{"formula": "GaTa₃N₆", "sg": "Cmc2₁", "xc": "ML-r²SCAN", "remark": "without LO-TO splitting", "highest-frequency Γ mode without LO–TO splitting [cm^-1]": 850}
{"formula": "RbNa₂PO₄", "sg": "Pmn2₁", "xc": "ML-r²SCAN", "remark": "without LO-TO splitting", "highest-frequency Γ mode without LO–TO splitting [cm^-1]": 1051}
{"formula": "In₆MoO₁₂", "sg": "R-3", "xc": "ML-r²SCAN", "remark": "without LO-TO splitting", "highest-frequency Γ mode without LO–TO splitting [cm^-1]": 802}
{"formula": "KY₂NbO₆", "sg": "P2₁/c", "xc": "ML-HSE", "remark": "without LO-TO splitting", "highest-frequency Γ mode without LO–TO splitting [cm^-1]": 780}
{"formula": "AsHfO₅", "sg": "P4/n", "xc": "ML-r2SCAN+U+rVV10", "remark": "without LO-TO splitting", "highest-frequency Γ mode without LO–TO splitting [cm^-1]": 965}
{"formula": "CuSb4Te7", "sg": "P-3m1", "xc": "ML-r2SCAN+rVV10", "remark": "without LO-TO splitting", "highest-frequency Γ mode without LO–TO splitting [cm^-1]": 178}
{"formula": "Ta₂Ga", "sg": "I4/mcm", "xc": "ML-r²SCAN", "remark": "without LO-TO splitting", "highest-frequency Γ mode without LO–TO splitting [cm^-1]": 293}
{"formula": "Dy(SO₃)F", "sg": "P2₁/c", "xc": "ML-r²SCAN", "remark": "without LO-TO splitting", "highest-frequency Γ mode without LO–TO splitting [cm^-1]": 1066}
{"formula": "ZnSiO₂(OH)₂", "sg": "P2/c", "xc": "ML-HSE", "remark": "without LO-TO splitting", "highest-frequency Γ mode without LO–TO splitting [cm^-1]": 3619}
{"formula": "La₂YAgS₅", "sg": "Cmc2₁", "xc": "ML-r²SCAN", "remark": "without LO-TO splitting", "highest-frequency Γ mode without LO–TO splitting [cm^-1]": 320}
{"formula": "LuFeO3", "sg": "P63cm", "xc": "ML-r²SCAN", "remark": "without LO-TO splitting", "highest-frequency Γ mode without LO–TO splitting [cm^-1]": 701}
{"formula": "Cs2LiVO4", "sg": "P21/m", "xc": "ML-r²SCAN", "remark": "without LO-TO splitting", "highest-frequency Γ mode without LO–TO splitting [cm^-1]": 884}
{"formula": "Li₃SbO₄", "sg": "P2/c", "xc": "ML-r²SCAN", "remark": "without LO-TO splitting", "highest-frequency Γ mode without LO–TO splitting [cm^-1]": 718}
{"formula": "La₂Cu₂O₅", "sg": "P-1", "xc": "ML-r²SCAN", "remark": "without LO-TO splitting", "highest-frequency Γ mode without LO–TO splitting [cm^-1]": 605}
{"formula": "Sm6Fe5Co5O24", "sg": "P2/m", "xc": "ML-r²SCAN", "remark": "without LO-TO splitting", "highest-frequency Γ mode without LO–TO splitting [cm^-1]": 701}
{"formula": "Si₂As₂O₇", "sg": "P-1", "xc": "ML-r²SCAN", "remark": "without LO-TO splitting", "highest-frequency Γ mode without LO–TO splitting [cm^-1]": 1169}
{"formula": "CoY2O4", "sg": "Fd-3m", "xc": "ML-r2SCAN+U", "remark": "without LO-TO splitting", "highest-frequency Γ mode without LO–TO splitting [cm^-1]": 586}
{"formula": "iron microcline (KFeSi₃O₈)", "xc": "ML-r²SCAN", "remark": "without LO-TO splitting", "highest-frequency Γ mode without LO–TO splitting [cm^-1]": 1149}
{"formula": "CsRb₄F₅", "sg": "C2/m", "xc": "ML-r²SCAN", "remark": "without LO-TO splitting", "highest-frequency Γ mode without LO–TO splitting [cm^-1]": 255}
{"formula": "HfGe₃", "sg": "P4₁", "xc": "ML-r²SCAN", "remark": "without LO-TO splitting", "highest-frequency Γ mode without LO–TO splitting [cm^-1]": 237}
{"formula": "Na₅Mg₃Ta₂O₁₀", "sg": "P1", "xc": "ML-r2SCAN+U", "remark": "without LO-TO splitting", "highest-frequency Γ mode without LO–TO splitting [cm^-1]": 735}
{"formula": "Na₃VO₃Se", "sg": "R3c", "xc": "ML-r²SCAN", "remark": "without LO-TO splitting", "highest-frequency Γ mode without LO–TO splitting [cm^-1]": 884}
{"formula": "NiInGaF₆", "sg": "P312", "xc": "ML-r2SCAN+U", "remark": "without LO-TO splitting", "highest-frequency Γ mode without LO–TO splitting [cm^-1]": 500}
{"formula": "Co₇CuPdPt₇S₁₆", "sg": "Pmna", "xc": "ML-r²SCAN", "remark": "without LO-TO splitting", "highest-frequency Γ mode without LO–TO splitting [cm^-1]": 442}
{"formula": "Ba3ZnTiWO9", "sg": "P3m1", "xc": "ML-r2SCAN+D4", "remark": "without LO-TO splitting", "highest-frequency Γ mode without LO–TO splitting [cm^-1]": 818}
{"formula": "Yb₂Ge₂O₇", "sg": "Fd-3m", "xc": "ML-r²SCAN", "remark": "without LO-TO splitting", "highest-frequency Γ mode without LO–TO splitting [cm^-1]": 764}
{"formula": "BaB₂Te₂S₆", "sg": "C2", "xc": "ML-r2SCAN+rVV10", "remark": "without LO-TO splitting", "highest-frequency Γ mode without LO–TO splitting [cm^-1]": 939}
{"formula": "BaPbSiS₄", "sg": "P2₁/m", "xc": "ML-r2SCAN+rVV10", "remark": "without LO-TO splitting", "highest-frequency Γ mode without LO–TO splitting [cm^-1]": 548}
{"formula": "Cs₇Mo₃O₁₃", "sg": "C2/m", "xc": "ML-r²SCAN", "remark": "without LO-TO splitting", "highest-frequency Γ mode without LO–TO splitting [cm^-1]": 915}
{"formula": "CaMo₂O₅", "sg": "Cmcm", "xc": "ML-r2SCAN+U", "remark": "without LO-TO splitting", "highest-frequency Γ mode without LO–TO splitting [cm^-1]": 756}
{"formula": "BiAsSSe2", "sg": "R3m", "xc": "ML-r2SCAN+rVV10", "remark": "without LO-TO splitting", "highest-frequency Γ mode without LO–TO splitting [cm^-1]": 272}
{"formula": "FrNH₂", "sg": "P2₁/m", "xc": "ML-r²SCAN", "remark": "without LO-TO splitting", "highest-frequency Γ mode without LO–TO splitting [cm^-1]": 3473}